Estimates, from a fitted model

# ML-estimated refractive index; ML-estimated modulus of compression [GPa]; ML-estimated hardness [GPa]; ML-estimated formation enthalpy [eV/atom]
K3NaFeBr6 | 1.67 17.2 0.64 -1.6
Gd3Zn6As2P3O9 | 2.66 92 6.1 -2.0
RbPbF3 | 1.58 34.1 1.31 -2.6
Pb0.98Pd0.02Cl2 [Pnma] | 2.20 33.0 0.344 -1.2
NH4ZnCl3 [P63/mmc] | 1.62 14.9 0.82 -0.9
Nb0.61Ta0.39BO4 | 2.25 276 20.6 -2.9
Cs2ZrZn3F12 | 1.48 43.3 2.23 -3.2
RbGaSe2 | 2.15 23.8 1.20 -1.1
IF | 2.14 11.7 1.11 -0.9
Ca2ZnGe2S7 | 2.22 46.8 3.00 -1.2
Sr9Ge9Y2N20 | 2.24 114 9.5 -0.9
Sr3Mo3Pb2O14 | 2.02 58 3.24 -2.3
Rb2TiAgF6 [Fm-3m] | 1.57 40.1 2.72 -3.0
BaBr2H12O6 | 1.58 21.2 0.72 -1.3
RbLiTiF6 | 1.46 28.7 2.08 -3.4
K2SeP2O6 | 1.61 26.2 2.45 -2.2
Lu3Ga5O12 | 1.94 183 14.7 -2.9
Ba0.552Cd0.273Cu0.007Sr0.168F2 | 1.48 62 1.97 -3.7
Na2Co7Se4Cl4O14 | 1.89 51 3.37 -1.3
Sr5Hf3H22 | 2.16 52 3.86 -0.55
K0.03Rb0.97Zn4B3O9 | 1.66 58 5.5 -2.2
Ca3Ga2H12O12 | 1.62 52 2.58 -1.8
GaTeCl3O2 | 1.82 16.7 1.83 -1.3
Y1.2Yb0.8Al4O9 | 1.81 184 15.9 -3.6